None of the values below was calculated or measured; each is a machine-learned estimate of what the named method would yield. Some random noise has been added.

The value we adopt for the surrogate r2SCAN+rVV10 relaxed adhesion energy (work per area to split the interface, minimized over which surface keeps the impurity) of Rh(111)/rock salt-type VN(001) with Si at 4.3 atoms per nm² between film and substrate (remark: this method has passed no lab check, and failed one on pairs that react) is about 2.1 J/m².
Next is an interface holding H at an areal density of 3.6 nm^-2 between Ru(0001) and LiTaO3(10-10) (lithium niobate structure) (remark: this method failed a lab check: a work of adhesion's change between two substrates), where surrogate r2SCAN+rVV10 puts the interfacial work of separation at about 1.26 J/m2.
Based on surrogate r2SCAN+rVV10, the relaxed work of separation (cost per unit area of detaching the film, with the impurity on the more favourable face) for an overlayer of Sn(100) on HfC(001) (rock salt structure) with 1.9 Zr atoms per square nanometre at the buried interface (remark: this method has passed no lab check, and failed one on pairs that react) is estimated at 1.71 J/m².
In surrogate r2SCAN+rVV10, the relaxed work of separation (cost per unit area of detaching the film, with the impurity on the more favourable face) associated with the interface between Cu(111) and Ti-ended TiB2(0001) (aluminium diboride structure) containing Cl at an areal density of 5.6 nm^-2 (remark: this method has passed no lab check, and failed one on pairs that react) is about 0.4 J/m².
What does surrogate r2SCAN+rVV10 give for the film-substrate work of separation (including relaxation, with the impurity remaining on the surface where it is more stable) of a film of Ru(0001) on rock salt-type NbC(001) with O at 9.3 atoms per nm² at the interface (remark: this method has passed no lab check, and failed one on pairs that react)? 1.70 J/m2.
Next is a layer of Li(110) on a substrate of wurtzite-type ZnO(10-10) with 6.0 atoms of Cr per square nanometre sandwiched between them (remark: not checked against measurements), where surrogate r2SCAN puts the work of separation (relaxed separated slabs minus the joined interface, per unit area, with the impurity on its preferred side) at 1.82 J/m².
Entry for Cu(111) on Ti-ended TiB2(0001) (aluminium diboride structure) with B at 2.8 atoms per nm² trapped beneath the film (remark: this method has passed no lab check, and failed one on pairs that react): surrogate r2SCAN+rVV10 work of separation = 4.3 J/m2.
Surrogate r2SCAN puts the relaxed separation work (lower of the values for leaving the impurity on the film or on the substrate) for Re(0001) on rutile-type TiO2(101) with 13.0 atoms/nm² of N where the two meet (remark: not checked against measurements) at 0.31 J/m2.
The surrogate r2SCAN+rVV10 result for the work of separation (relaxed separated slabs minus the joined interface, per unit area, with the impurity on its preferred side) of an interface holding 7.3 H atoms per square nanometre between W(110) and Co2Si-type Ni2Si(210) (remark: this method has passed no lab check, and failed one on pairs that react) is about 3.3 J/m2.
The surrogate r2SCAN+rVV10 impurity-modified work of separation for Cr(110) deposited over F at 8.7 atoms per nm² on Ta-ended TaN(0001) (tungsten carbide structure) (remark: this method has passed no lab check, and failed one on pairs that react) is about 1.4 J/m².
The surrogate r2SCAN functional places the relaxed work of separation for Ir(001) deposited over 3.2 atoms of Zr per square nanometre on TiO2-ended cubic perovskite-type BaTiO3(001) (remark: not checked against measurements) at 2.41 J/m2.
Turning to a film of Pt(111) on andalusite-type Al2SiO5(001) with 3.3 atoms of H per square nanometre at the interface (remark: not checked against measurements), the surrogate r2SCAN work of separation (relaxed, with the impurity staying on whichever surface gives the lower energy) amounts to 0.5 J/m2.
Next is the Pd(111)/anti-CdI2-type Ta2C(01-12) boundary decorated with O at 3.3 atoms per nm² (remark: this method has passed no lab check, and failed one on pairs that react), where surrogate r2SCAN+rVV10 puts the relaxed separation work at 2.5 J/m2.
Density functional theory with surrogate r2SCAN+rVV10 puts the separation energy per unit area (after relaxation, impurity kept on the side that minimizes the energy) for Nb(110) on LiTaO3(10-10) (lithium niobate structure) with a sheet density of 9.2e14 N atoms per cm² between them (remark: this method failed a lab check: a work of adhesion's change between two substrates) at about 1.4 J/m².
The surrogate r2SCAN prediction for the relaxed work of separation of the Ag(001)/Ta-ended ε-TaN-type TaN(0001) stack with 2.6 N atoms per square nanometre between the layers (remark: not checked against measurements) is 2.4 J/m2.
The value we adopt for the surrogate r2SCAN+rVV10 interfacial work of separation of NiAl(110) on α-MoB-type WB(110) with N at a dose of 2.7e14 cm^-2 between them (remark: this method has passed no lab check, and failed one on pairs that react) is 3.0 J/m2.
What does surrogate r2SCAN give for the work of separation (relaxed separated slabs minus the joined interface, per unit area, with the impurity on its preferred side) of an interface holding Mn at a coverage of 0.44 ML between RuAl(110) and YF3(111) (β-YF3 structure) (remark: not checked against measurements)? about 1.0 J/m².
